Machine-learning estimates, not calculations

CuAu-I ordered InGaAs2 (P-4m2), one Al atom in place of a host In atom directly beside Cd substituting for In, an ordered alloy; ML-predicted HSE06; binding energy of the complex formed via Al_In(0) + Cd_In(-1) → Al_In–Cd_In(-1) -0.02 eV
beta-Ga2O3 (C2/m), Ba on Ga's site next to Na on Ga's site; ML-HSE06 (remark: shallow levels aren't counted); thermodynamic charge transition level (+1/0) from the valence band 1.3 eV
α-quartz SiO2, first-neighbour pair formed by one Ba atom in place of a host Si atom and a single Hf atom replacing Si; surrogate HSE06; stabilization energy of the pair in Ba_Si(0) + Hf_Si(0) → Ba_Si–Hf_Si(0) 1.18 eV
silicon, Ni interstitial in the first coordination shell of an extra Co atom between lattice sites; ML-predicted HSE06; complex binding energy, Co_i(0) + Ni_i(0) → Co_i–Ni_i(0) 0.18 eV
bixbyite Y2O3, Se on the O sublattice directly beside the Ca_Y substitutional defect; ML-predicted HSE06; binding energy for all-neutral constituents 1.56 eV
BeO (P63mc), Hf migration by the interstitial mechanism, wurtzite, charge +2; ML-r2SCAN; migration barrier 1.93 eV
wurtzite AlN, interstitial Ni directly beside Mn on the Al sublattice; surrogate HSE06 (remark: shallow levels aren't counted); transition level above valence band (0/-1) 3.41 eV
cubic CdTe, first-neighbour pair formed by the I_Te substitutional defect and P at a site normally held by Te; surrogate HSE06; stabilization energy of the pair in I_Te(+1) + P_Te(-1) → I_Te–P_Te(0) 0.38 eV